# ML estimates for materials that may not exist (not first-principles results)

At the ML-r2SCAN meta-GGA level, the (001) surface of Sc2MoO6 in P42/mnm (from the bulk band edges) shows an ionization potential of 5.18 eV.

At the ML-r2SCAN meta-GGA level, the (001) tetragonal TaLa$_{2}$O$_{5}$ surface in No. 87 (from the bulk band edges) shows an ionization potential of 3.98 eV.